Surrogate-model predictions for known or invented materials (not first-principles results)

ML-r2SCANh run on SrY2IrO6 (space group P21/c, #14) finished: E_f = -2.80 eV atom⁻¹